Surrogate-model predictions

* HfO2 [Pca21], Se_O-Ta_Hf pair: ML-estimated HSE06 charge-conserving binding energy for Se_O(+6) + Ta_Hf(+1) → Se_O–Ta_Hf(+7) -0.74 eV